Machine-learning estimates, not calculations

At the surrogate r2SCAN+rVV10 level, a film of LaGa2(10-11) [P6/mmm] on Cs2PtC2(10-10) [P-3m1] (remark: this method failed a lab check: work of separation) shows a work of separation W_sep of 0.45 J/m².
According to surrogate r2SCAN+rVV10, a film of Er(0001) [P63/mmc] on CaIn2P2(0001) [P63/mmc] (remark: this method failed a lab check: work of separation) has a work of separation W_sep of 2.45 J/m².
At the surrogate r2SCAN+rVV10 level, a film of AuZn(110) [Pm-3m] on MgCN2(01-12) [R-3m] (remark: this method failed a lab check: work of separation) shows a work of separation W_sep of 0.58 J/m².
At the surrogate r2SCAN+rVV10 level, a film of MoO2(101) [P42/mnm] on BaGeF6(01-12) [R-3m] (remark: this method failed a lab check: work of separation) shows a work of separation W_sep of 1.05 J/m².
According to surrogate r2SCAN+rVV10, a film of VRh3(100) [Pm-3m] on ZnSe(100) [F-43m] (remark: this method failed a lab check: work of separation) has a work of separation W_sep of 2.33 J/m².
According to surrogate r2SCAN+rVV10, a Zn(0001)/ZnTiO3(0001) stack (remark: this method failed a lab check: a work of adhesion's change between two substrates) has a work of separation W_sep of 0.97 J/m².
At the surrogate r2SCAN+rVV10 level, a film of PrH2(110) [Fm-3m] on AgLaOS(001) [P4/nmm] (remark: this method failed a lab check: work of separation) shows a work of separation W_sep of 1.8 J/m².
At the surrogate r2SCAN+rVV10 level, Pm-3m Cu3Au(100) on F-43m GaN(110) (remark: this method failed a lab check: work of separation) shows a work of separation W_sep of 2.13 J/m².